Rough figures, taken from calculations and perturbed at random

compound & symmetry & case & method & remark & result \\
\hline
4H-SiC & P63mc & vanadium (V, which isn't a vacancy) on Si's site next to a vacancy of Si & approximate HSE06 & vanadium_Si–v_Si can rearrange into a lower defect; v_Si can rearrange into a lower defect & E_bind (energy released on pairing) for vanadium_Si′ + V_Si′ -> (vanadium_Si-V_Si)′′ 0.57 eV \\
monoclinic HfO2 & - & Ba_Hf substitution next to interstitial lithium & approximate HSE06 & the host may rearrange around Ba_Hf(0) & neutral-state association energy 4.33 eV \\
wurtzite GaN & P63mc & Mn on the Ga site next to P at a N site & approximate HSE06 & - & binding energy of the neutral pair 0.72 eV \\